Estimates, from a fitted model

Each compound, then its ML-estimated formation enthalpy [eV/at.]
O3Fe: -0.80
Fe2AlC: -0.17
Na₄Rb₃B₇O₁₄: -2.5
PtHgK₂I₈: -0.70
TmTlS₂: -1.7
AlO: -2.8
Ti3P: -0.9
AlK₃N₂: -0.50
Er₂ZnO₄: -3.3
Ag₃SiS₄: -0.42
Cd₂Si: 0.02
Ag2GeO3: -1.0
Mg₇Ca₂F₁₈: -4.0
Ag₃Te₂: -0.10
Cd₂Ge: 0.01
TlCl₃ (#62): -0.8